All results below come from a machine-learned surrogate that estimates what the named method would give; none is a calculation or measurement. Some random noise has been added.

According to surrogate HSE06, the pairing energy (positive = bound) for neutral pair from neutral constituents for the vacancy–Re complex (v(Zn)–Re(Zn)) in zinc-blende ZnS (F-43m, No. 216) equals 4.2 eV.
When a palladium dopant on a beryllium site paired with a tungsten dopant on a beryllium site in bromellite (beryllium oxide) is treated with surrogate HSE06, the binding energy Eb for neutral pair from neutral constituents (positive = bound) is 3.4 eV.
Applied to a tungsten–antimony defect pair (W_{i}–Sb_{Cd}) in zinc-blende cadmium(II) telluride, surrogate HSE06 gives the binding energy (positive if they attract) (between neutral defects) as 2.22 eV.
Our surrogate HSE06 estimate of the binding energy (cost of moving the two defects far apart, all species neutral) for the nearest-neighbour configuration of an empty Te lattice site and the Ti_Te substitutional defect in monolayer molybdenum ditelluride is 0.37 eV.
The entry for F on O's site next to interstitial Mn in hexagonal La2O3 (P-3m1) records the surrogate HSE06 pair binding energy (neutral pair from neutral constituents, positive = bound) as about 0.4 eV.
For the pair binding energy (energy cost of separating the pair) for neutral defects for the Te_Se–F_Se center in zinc-blende ZnSe, the surrogate HSE06 value is 0.7 eV.
The surrogate HSE06 result for the binding energy E_b (positive = bound) for neutral defects of the tellurium-oxygen pair (Te_O–O_i) in alpha-quartz silicon(IV) oxide is about 1.73 eV.
Within the surrogate HSE06 approximation, the binding energy (positive if they attract) (between neutral defects) for the complex formed by Br on a lattice site and Mn on a lattice site in diamond (carbon) takes the value about 5.9 eV.
